Formula; Space group; System; Method; Remark; Result
TlIn3S5; P21/c; -; ML-r2SCAN+rVV10; -; static k value 23.7
BaTh5Ca6; Cmmm; -; ML-r2SCAN; -; plasma frequency 2.12 eV
Cr(110) on V2O5(001) (shcherbinaite structure); -; -; ML-r2SCAN+rVV10; this method failed a lab check; work of separation W_sep 2.62 J/m^2
Zn6OF11; P1, no. 1; -; ML-r2SCAN; -; m_e* 1.49 m₀
GaAg2Se2S; P6mm, no. 183; -; ML-r2SCAN; -; estimated energy gap 0.00 eV
ordered Mg0.75Zn2.25P2; I2_12_12_1, no. 24; -; ML-r2SCAN+rVV10; -; K_0 77 GPa
Ta7BiO19; P-6c2, no. 188; O-site N, under the most favorable growth conditions for the defect; ML-r2SCAN with HSE06 band edges; further charges may be stable; formation energy with the Fermi level at midgap 2.53 eV
TmInGe2Rh5; P2/c, no. 13; -; ML-r2SCAN; -; α_V/3 at 300 K 9.8 ppm/°C
junction between InGaAs (In fraction 0.9375) and InAlAs (In fraction 0.5625) on a (110) InP substrate; -; -; ML-HSE06 + SOC; this method failed a lab check; barrier height for electrons going from In0.9375Ga0.0625As to In0.5625Al0.4375As 0.54 eV
TaScBa2O6; Fm-3m, no. 225; O-site F; ML-r2SCAN with HSE06 band edges; further charges may be stable; (+1/0) CTL above the VBM 4.58 eV
amorphous Si69Y15B12Zr4 oxide; -; -; ML-r2SCAN+rVV10; a learned potential made the glass; formation energy -3.07 eV/atom
NiGaK7SbAsP2; P4mm, no. 99; -; ML-r2SCAN; -; shear modulus μ 9.3 GPa
Al7YTe12; Im-3, no. 204; -; ML-r2SCAN; without LO-TO splitting; highest phonon wavenumber at q = 0 (without LO–TO splitting) 352 cm^-1
UCsOBr4; C2/m, no. 12; -; ML-r2SCAN; -; m_e* 17.4 m₀
Sn2MnBaSe4; Cmcm, no. 63; -; ML-r2SCAN; without LO-TO splitting; highest phonon wavenumber at q = 0 (without LO–TO splitting) 223 cm^-1
HSbN2; Pna2_1, no. 33; -; ML-r2SCAN; -; shear modulus μ 27.1 GPa